1. Sr3La4O9 [Cc]: ML-r²SCAN high-frequency dielectric constant ε$_{∞}$ 4.12